Properties predicted by machine learning for materials that may not exist (not first-principles results):

## Cu1 La2 P4 Pd3 [P-4m2]
ML-r2SCAN results
plasma frequency: 3.49 eV

## FePtSe4 [C2/m]
ML-r2SCAN+rVV10 results
plasma frequency: 2.48 eV

## C1 Fe1 Mn2 Zr1 [P4/mmm]
ML-r2SCAN results
plasma frequency: 2.60 eV

## Ca2 Sr3 Zn2 [C2/m]
ML-r2SCAN results
plasma frequency: 2.82 eV